Surrogate-model predictions

Compound; Theory; W_sep [J/m²]
LaBi(100) on ZrPtGe(001); surrogate r2SCAN+rVV10; 1.78